| Compound | Symmetry | Functional | Result |
|---|---|---|---|
| Sr2Fe2SiO7 | P21, No. 4 | ML-r²SCAN+U | saturation magnetization 0.001 T |
| Be3As2Se2 | C2/m | ML-r2SCAN | elastic constant C12 33 GPa |
| ScW2NiAu2Al3 | Amm2 | ML-r2SCAN | D(E_F) 0.477 per eV per atom |
| Y2MgCrO6 | Pbca | ML-r²SCAN+U | predicted derivative of the smallest direct gap with respect to ln V 0.22 eV |